Machine-learning estimates, not calculations

crystal & space group & system & method & migration barrier [eV] \\
\hline
rhombohedral lithium metatantalate (LiTaO₃) & R3c & Ptᵢ migration, rhombohedral, neutral & ML-predicted DFT-HSE06 & 1.24 \\
cubic platinum (Pt) & Fm3̄m & diffusion of Pt-site Ge via Pt vacancies, fcc & ML-DFT-r2SCAN & 0.89 \\